Estimates for ideal, clean interfaces

- ZrH₂(112) (I4/mmm)/InGaO₃(101̄2) (P6₃/mmc) junction: ML-predicted r2SCAN+rVV10 (remark: this method failed a lab check: work of separation) work of separation 2.6 J/m²
- NiMnSb(111) (F4̄3m)/AcH₂(111) (Fm3̄m) junction: ML-predicted r2SCAN+rVV10 work of separation 2.1 J/m²
- In(101) (I4/mmm)/RbSmSe₂(0001) (R3̄m) junction: ML-predicted r2SCAN+rVV10 (remark: this method failed a lab check: work of separation) work of separation 0.3 J/m²
- Ru₂Si(100) (Pnma)/ScPd₃(110) (Pm3̄m) junction: ML-predicted r2SCAN+rVV10 work of separation 4.2 J/m²